tetragonal Cs$_{2}$MnCl$_{4}$ (dicesium manganese tetrachloride) [I4/mmm, tetragonal]; ML-r²SCAN+U+rVV10; m$_{h}$*: 6.5 m_e